Surrogate-model predictions

Q: What does ML-predicted r2SCAN+rVV10 give for an AgMg(110) coating on SiO2(001) (α-cristobalite structure) (remark: this method failed a lab check: a work of adhesion's change between two substrates)?
A: The work of separation is 1.86 J/m².

Task: estimate the ML-predicted r2SCAN+rVV10 result for Fe3O4(110)/Fe(110).
Answer: work of separation 3.23 J/m²

Task: estimate the ML-predicted r2SCAN+rVV10 result for I4/mmm SrGa4(112) on F-43m ScAuSn(110) (remark: this method failed a lab check: work of separation).
Answer: work of separation 1.83 J/m²

Task: estimate the ML-predicted r2SCAN+rVV10 result for β-W(100)/Sb2S3(100) (remark: this method failed a lab check: work of separation).
Answer: work of separation 2.87 J/m²

Q: What does ML-predicted r2SCAN+rVV10 give for TbZn(110)/Ta5N6(0001)?
A: The work of separation is 2.92 J/m².

Task: estimate the ML-predicted r2SCAN+rVV10 result for Ti3AlN(110)/CuScO2(11-22) (remark: this method failed a lab check: work of separation).
Answer: work of separation 3.57 J/m²

Task: estimate the ML-predicted r2SCAN+rVV10 result for Nb3Pt(111)/V(111).
Answer: work of separation 5.46 J/m²

Task: estimate the ML-predicted r2SCAN+rVV10 result for P6/mmm LaZn5(10-10) on P2/c GdTaO4(001) (remark: this method failed a lab check: work of separation).
Answer: work of separation 1.48 J/m²

Q: What does ML-predicted r2SCAN+rVV10 give for YSF(10-10)/CaMg2As2(10-11)?
A: The work of separation is 0.63 J/m².

Q: What does ML-predicted r2SCAN+rVV10 give for V6Si5(011)/Cu3Au(110)?
A: The work of separation is 3.05 J/m².

Task: estimate the ML-predicted r2SCAN+rVV10 result for F-43m ZnTe(100) on Fm-3m MgO(100).
Answer: work of separation 0.56 J/m²

Q: What does ML-predicted r2SCAN+rVV10 give for MoP(0001)/CoGa(110)?
A: The work of separation is 4.37 J/m².